To the reader: each result here is what a machine-learned model estimates the named functional would give, not a calculation or measurement. Some random noise has been added.

Going by ML-estimated hybrid DFT (HSE06), the interstitial trapping energy (energy before capture minus energy after, neutral charge states throughout) for the complex formed when ruthenium at an interstitial site joins the vacancy-centred AlV cluster in diamond cubic Si (Fd-3m) should be 3.1 eV.
What does ML-estimated hybrid DFT (HSE06) give for the binding energy of the complex (positive if bound) for neutral defects of an As–Au defect pair (AsO–AuAl) in rhombohedral lanthanum aluminium oxide (R-3c)? 2.13 eV.
Within the ML-estimated hybrid DFT (HSE06) approximation, the pairing energy (neutral defects, positive means attraction) for the Mn–N complex (Mnᵢ–Nᵢ) in hafnon (hafnium orthosilicate) takes the value 5.0 eV.
The predicted separation energy per unit area (after relaxation, impurity kept on the side that minimizes the energy) for the silver(111)/hafnium oxide (101) (tetragonal zirconia structure) stack with 0.67 ML of zirconium between the layers (remark: not checked against measurements), using ML-estimated DFT (r2SCAN), is 2.5 J/m^2.
The ML-estimated DFT (r2SCAN) prediction for the dopant segregation energy (positive if the dopant prefers the semiconductor interior to every interface site) of a substitutional tin atom in the interfacial region of Ti₂Pd/SiGe(001) (remark: an idealized interface) is about -0.2 eV.
For a system consisting of B on Ge's site next to interstitial Cl in diamond-cubic Ge (Fd-3m), the ML-estimated hybrid DFT (HSE06) binding energy (positive if they attract) (between neutral defects) is about 1.0 eV.
The ML-estimated DFT (r2SCAN) prediction for the work of separation after relaxation of the interface between potassium(110) and tantalum nitride (110) (rock salt structure) containing 12.2 atoms of carbon per square nanometre (remark: not checked against measurements) is 1.4 J/m^2.
Note that the ML-estimated hybrid DFT (HSE06) overall cluster binding energy (all species neutral, positive when more stable than the fully separated parts) for a cluster of one Ga and two S substituted next to a vacancy in diamond cubic Si is 7.0 eV.
